Compound; Space group; Method; Absorption of a small sphere in water (400 to 700 nm) [μm²/μm³]
Ca2Zn8CuIr2; P42/mmc; ML-r2SCAN meta-GGA; 21.4
Ho3Mg2OsIr2Zn; Amm2; ML-r2SCAN meta-GGA; 13.9